Estimates, from a fitted model

Note that the room-temperature ML-estimated highest phonon frequency of HgV2Te4 is 8.76 THz.